Q: What does ML-DFT-r2SCAN give for a neutral vacancy on the francium sublattice in Fr2VO6As (P-1) (in the francium-rich limit)?
A: The defect formation energy is 5.65 eV.

Task: estimate the ML-r2SCAN+rVV10 result for a neutral vacancy on the nickel sublattice in RhNi3Th8S4 (R-3m) (in the nickel-rich limit).
Answer: defect formation energy 1.65 eV

Q: What does ML-r2SCAN+rVV10 give for a neutral vacancy on the ruthenium sublattice in Th4Al6Si2Ru9 (Immm) (in the ruthenium-rich limit)?
A: The defect formation energy is 1.52 eV.

Task: estimate the ML-r2SCAN+rVV10 result for a neutral vacancy on the oxygen sublattice in FeO (P4/nmm) (in the oxygen-rich limit).
Answer: defect formation energy 4.55 eV

Task: estimate the ML-DFT-r2SCAN result for a neutral vacancy on the oxygen sublattice in Ta8Pu8Ca15NaO48 (P1) (in the oxygen-rich limit).
Answer: defect formation energy 6.01 eV

Q: What does ML-DFT-r2SCAN give for a neutral vacancy on the zinc sublattice in Sn2ZnGd (P4/nmm) (in the zinc-rich limit)?
A: The defect formation energy is 0.59 eV.

Task: estimate the ML-DFT-r2SCAN result for a neutral vacancy on the nitrogen sublattice in Ge3TiN (Cmcm) (in the nitrogen-rich limit).
Answer: defect formation energy 2.32 eV

Task: estimate the ML-DFT-r2SCAN result for a neutral vacancy on the copper sublattice in Cu2Ag (Pnma) (in the copper-rich limit).
Answer: defect formation energy 0.72 eV

Q: What does ML-DFT-r2SCAN give for a neutral vacancy on the nitrogen sublattice in Mo3PuN (Pmn2_1) (in the nitrogen-rich limit)?
A: The defect formation energy is 3.22 eV.

Task: estimate the ML-DFT-r2SCAN result for a neutral vacancy on the aluminum sublattice in Al2La3Ge3 (Cm) (in the aluminum-rich limit).
Answer: defect formation energy 0.88 eV

Task: estimate the ML-DFT-r2SCAN result for a neutral vacancy on the oxygen sublattice in PtNi3O5 (C2/m) (in the oxygen-rich limit).
Answer: defect formation energy 2.65 eV

Task: estimate the ML-r2SCAN+rVV10 result for a neutral vacancy on the rubidium sublattice in PbRb4Br6 (R-3c) (in the rubidium-rich limit).
Answer: defect formation energy 4.63 eV

Q: What does ML-DFT-r2SCAN give for a neutral vacancy on the platinum sublattice in PtNi2Fe4 (I4_1/amd) (in the platinum-rich limit)?
A: The defect formation energy is 2.52 eV.

Q: What does ML-DFT-r2SCAN give for a neutral N vacancy in Ti3V2N6 (P63/mmc) (N-rich)?
A: The defect formation energy is 1.58 eV.

Task: estimate the ML-DFT-r2SCAN result for a neutral N vacancy in Mg4TiTa3N8 (R-3m) (N-rich).
Answer: defect formation energy 3.50 eV

Q: What does ML-DFT-r2SCAN give for a neutral vacancy on the calcium sublattice in SnAu2Ca3 (P-3m1) (in the calcium-rich limit)?
A: The defect formation energy is 1.95 eV.

Q: What does ML-DFT-r2SCAN give for a neutral O vacancy in ZnTcO3 (Pca21) (O-rich)?
A: The defect formation energy is 4.17 eV.

Q: What does ML-DFT-r2SCAN give for a neutral vacancy on the indium sublattice in CuInO5As (Pnma) (in the indium-rich limit)?
A: The defect formation energy is 7.94 eV.

Task: estimate the ML-r2SCAN+rVV10 result for a neutral vacancy on the germanium sublattice in Ti3GeO8 (Cmmm) (in the germanium-rich limit).
Answer: defect formation energy 9.79 eV

Q: What does ML-DFT-r2SCAN give for a neutral vacancy on the calcium sublattice in In2Ag2Ca (Cmcm) (in the calcium-rich limit)?
A: The defect formation energy is 2.09 eV.

Task: estimate the ML-DFT-r2SCAN result for a neutral vacancy on the iron sublattice in Pt2Rh3Fe3 (P4/mmm) (in the iron-rich limit).
Answer: defect formation energy 1.81 eV

Task: estimate the ML-r2SCAN+rVV10 result for a neutral vacancy on the copper sublattice in CrCuP2Se6 (Pnnm) (in the copper-rich limit).
Answer: defect formation energy 0.67 eV

Q: What does ML-DFT-r2SCAN give for a neutral O vacancy in CoAl3O6 (R-3) (O-rich)?
A: The defect formation energy is 5.09 eV.

Q: What does ML-r2SCAN+U give for a neutral vacancy on the oxygen sublattice in SrSb5PdO15 (Pmmn) (in the oxygen-rich limit)?
A: The defect formation energy is 2.19 eV.

Q: What does ML-DFT-r2SCAN give for a neutral vacancy on the cobalt sublattice in PbCo3Ta3 (Fd-3m) (in the cobalt-rich limit)?
A: The defect formation energy is 1.33 eV.

Q: What does ML-DFT-r2SCAN give for a neutral vacancy on the magnesium sublattice in Mg2S2O7 (P-1) (in the magnesium-rich limit)?
A: The defect formation energy is 8.22 eV.

Task: estimate the ML-r2SCAN+rVV10 result for a neutral Te vacancy in Bi2Te3 (R-3m) (Te-rich).
Answer: defect formation energy 1.84 eV

Q: What does ML-DFT-r2SCAN give for a neutral vacancy on the nitrogen sublattice in ZrMgN2 (I-42d) (in the nitrogen-rich limit)?
A: The defect formation energy is 4.27 eV.

Q: What does ML-r2SCAN+rVV10 give for a neutral vacancy on the indium sublattice in InNd2Te (R-3m) (in the indium-rich limit)?
A: The defect formation energy is 1.85 eV.

Task: estimate the ML-r2SCAN+rVV10 result for a neutral vacancy on the niobium sublattice in Bi2Nb (C2/m) (in the niobium-rich limit).
Answer: defect formation energy 1.76 eV

Q: What does ML-DFT-HSE06 give for a neutral vacancy on the oxygen sublattice in VNa2CsO4 (I-42m) (in the oxygen-rich limit)?
A: The defect formation energy is 5.40 eV.

Task: estimate the ML-r2SCAN+rVV10 result for a neutral vacancy on the chromium sublattice in CrSc5N5 (C2/m) (in the chromium-rich limit).
Answer: defect formation energy 1.64 eV